Rough figures, taken from calculations and perturbed at random

Calculations on the Ca_Hf substitutional defect adjacent to substitutional Y on the Hf site in monoclinic HfO2 (space group P21/c) with approximate HSE06 (remark: the host may rearrange around Ca_Hf–Y_Hf(0); the host may rearrange around Ca_Hf(0)) yield a binding energy for all-neutral constituents of 0.82 eV.